Formula & Space group & Case & Functional & Formation energy of a pair of neighbouring anti-site defects [eV] \\
\hline
intermetallic MnGa$_2$ & No. 180 & pair of Mn_Ga and Ga_Mn antisite defects, charge: 0 & ML-r2SCAN & 1.07 \\
tantalum nickel boride Ta$_2$NiB$_2$ & No. 71 & pair of Ta_Ni and Ni_Ta antisite defects, charge: 0 & ML-r2SCAN & 2.93 \\
La2Ti3O9 & P21 & La and O on each other's sites, charge: 0 & ML-r2SCAN & 7.77 \\
olivine-type calcium orthogermanate & - & pair of Ca_Ge and Ge_Ca antisite defects, charge: 0 & ML-r2SCAN & 3.98 \\
yttrium silicide Y$_3$Si$_2$ & No. 127 & pair of Si_Y and Y_Si antisite defects, charge: 0 & ML-r2SCAN & 4.89 \\
intermetallic PdCu$_2$Bi & No. 225 & pair of Cu_Pd and Pd_Cu antisite defects, charge: 0 & ML-r2SCAN & 0.27 \\
tetragonal PrNaTe$_{2}$ & I4/mcm & Te–Pr antisite pair, charge: 0 & ML-r2SCAN & 4.82 \\
Sc2Ge2O7 & C2/m & Ge and Sc on each other's sites, charge: 0 & ML-r2SCAN & 2.15 \\